# Surrogate-model predictions for possibly hypothetical materials (not simulated directly)

With ML-r2SCAN with HSE06 band edges, we obtain for antisite F on the As sublattice (F_As) in As1 Ca1 F1 Zn1 in No. 129 (at the chemical potential limit most favorable to the defect) (remark: further charges may be stable) a formation energy with Fermi level in mid gap of 1.94 eV.

With ML-r2SCAN+rVV10 with HSE06 band edges, we obtain for Ni on Zn's site in MgCd2ZnSe4 in I-4 (in the growth that favours it most) (remark: further charges may be stable) a formation energy with Fermi level in mid gap of 0.58 eV.

Calculations on an Y substitutional on B (Y_B) in As5 B8 P2 Sb1 in No. 6 (at the chemical potential limit most favorable to the defect) with ML-r2SCAN with HSE06 band edges (remark: further charges may be stable) yield a formation energy with Fermi level in mid gap of 3.89 eV.

With an ML model of the study of a defect (r2SCAN, against HSE06's band edges), we obtain for a Mg substitutional on Sc (Mg_Sc) in scandium(III) oxide in No. 70 (remark: further charges may be stable) a defect's formation energy in mid-gap, under the growth that favours it of 0.00 eV.

Calculations on antisite In on the Sn sublattice (In_Sn) in In4 S7 Sn1 in No. 7 (at the chemical potential limit most favorable to the defect) with ML-r2SCAN with HSE06 band edges (remark: further charges may be stable) yield a formation energy with Fermi level in mid gap of 0.70 eV.

Calculations on a F substitutional on Te (F_Te) in H1 Se4 Te3 W3 Y1 in No. 8 (at the chemical potential limit most favorable to the defect) with ML-r2SCAN+rVV10 with HSE06 band edges (remark: further charges may be stable) yield a formation energy with Fermi level in mid gap of 1.97 eV.

Calculations on a Ho substitutional on Sr (Ho_Sr) in O3 Sr1 in No. 41 with an ML model of the study of a defect (r2SCAN, against HSE06's band edges, with one trapped carrier's self-interaction removed) (remark: further charges may be stable) yield a defect's formation energy in mid-gap, under the growth that favours it of 0.75 eV.

With ML-r2SCAN+rVV10 with HSE06 band edges, we obtain for Se on Sn's site in Sn4Se7 in C2 (in the growth that favours it most) (remark: further charges may be stable) a formation energy with Fermi level in mid gap of 1.12 eV.